Values estimated by a neural network for possibly hypothetical materials (not calculations):

When the (101̄) Li₂RbSc(CN)₆ surface [No. 14] (from the bulk band edges) is calculated with ML-HSE06, the ionization energy is 8.85 eV.